LaIrAg (space group R-3m) was studied in ML-DFT-PBEsol, where its formation energy equals -0.38 eV per atom.
Within ML-DFT (r2SCAN), V6IrSn (space group Pm-3) is found to have a formation energy of -0.28 eV per atom.